Surrogate-model predictions

1. cubic gallium arsenide (110) covered by rhombohedral molybdenum diboride (10-14): ML-estimated r²SCAN+rVV10 (remark: this method failed a lab check: work of separation) work of separation W_sep 1.5 J/m²
2. molybdenum(110) on BaO-ended barium stannate (001) (cubic perovskite structure): ML-estimated r²SCAN+rVV10 (remark: this method failed a lab check: a work of adhesion's change between two substrates) work of separation W_sep 1.07 J/m²
3. cubic tin telluride (111) covered by cubic ceria(111): ML-estimated r²SCAN+rVV10 work of separation W_sep 0.53 J/m²
4. Fm-3m GdSb(100) on I222 Ag2BaSnS4(001): ML-estimated r²SCAN+rVV10 (remark: this method failed a lab check: work of separation) work of separation W_sep 0.77 J/m²
5. α-Al(111) covered by tetragonal Ta2Se(001): ML-estimated r²SCAN+rVV10 work of separation W_sep 0.57 J/m²
6. hexagonal magnesium diboride (10-11) covered by cubic cobalt disilicide (110): ML-estimated r²SCAN+rVV10 work of separation W_sep 2.81 J/m²
7. trigonal Ti6O(0001) covered by rhombohedral Ti5Al2C3(0001): ML-estimated r²SCAN+rVV10 work of separation W_sep 4.54 J/m²
8. hexagonal beryllium oxide (10-10) covered by hexagonal strontium(10-10): ML-estimated r²SCAN+rVV10 (remark: this method failed a lab check: work of separation) work of separation W_sep 0.71 J/m²
9. I41/amd CaCrO4(101) on Cmc21 Ag2GeS3(100): ML-estimated r²SCAN+rVV10 work of separation W_sep 0.33 J/m²
10. orthorhombic rhodium(III) oxide (010) covered by orthorhombic Pd3B(001): ML-estimated r²SCAN+rVV10 (remark: this method failed a lab check: work of separation) work of separation W_sep 2.71 J/m²
11. P4/mmm MnGa(001) on P63/mmc BaAgP(10-10): ML-estimated r²SCAN+rVV10 (remark: this method failed a lab check: work of separation) work of separation W_sep 1.66 J/m²
12. rhombohedral GST124(0001) covered by tetragonal Pd4Se(001): ML-estimated r²SCAN+rVV10 (remark: this method failed a lab check: work of separation) work of separation W_sep 1.86 J/m²
13. rhombohedral KHoS2(10-14) covered by hexagonal ruthenium(0001): ML-estimated r²SCAN+rVV10 (remark: this method failed a lab check: work of separation) work of separation W_sep 1.69 J/m²
14. P-3m1 MgBr2(0001) on P41212 TeO2(110): ML-estimated r²SCAN+rVV10 work of separation W_sep 0.17 J/m²
15. iridium(111) on B-ended ditantalum boride (001) (CuAl2 structure): ML-estimated r²SCAN+rVV10 (remark: this method has passed no lab check, and failed one on pairs that react) work of separation W_sep 5.24 J/m²
16. tetragonal CuAu(110) covered by hexagonal zirconium(0001): ML-estimated r²SCAN+rVV10 work of separation W_sep 3.84 J/m²
17. rhombohedral Ba3Nb2O8(01-12) covered by AlB2-type yttrium disilicide (10-10): ML-estimated r²SCAN+rVV10 (remark: this method failed a lab check: work of separation) work of separation W_sep 0.63 J/m²
18. tetragonal CoPt(100) covered by hexagonal rhenium(10-10): ML-estimated r²SCAN+rVV10 work of separation W_sep 4.77 J/m²
19. tetragonal copper aluminum disulfide (110) covered by orthorhombic sodium tetrafluoroaluminate (010): ML-estimated r²SCAN+rVV10 work of separation W_sep 0.45 J/m²
20. cubic tetrairon nitride (100) covered by hexagonal LaZn5(0001): ML-estimated r²SCAN+rVV10 work of separation W_sep 3.55 J/m²
21. tetragonal Ca4As2O(001) covered by hexagonal tungsten mononitride (10-10): ML-estimated r²SCAN+rVV10 (remark: this method failed a lab check: work of separation) work of separation W_sep 0.91 J/m²
22. cubic cadmium telluride (110) covered by CrB-type tantalum monoboride (111): ML-estimated r²SCAN+rVV10 (remark: this method failed a lab check: work of separation) work of separation W_sep 1.3 J/m²
23. rhombohedral aluminum fluoride (0001) covered by delafossite PtCoO2(0001): ML-estimated r²SCAN+rVV10 (remark: this method failed a lab check: work of separation) work of separation W_sep 1.23 J/m²
24. tetragonal bismuth oxyselenide (101) covered by cubic erbium antimonide (100): ML-estimated r²SCAN+rVV10 (remark: this method failed a lab check: work of separation) work of separation W_sep 0.84 J/m²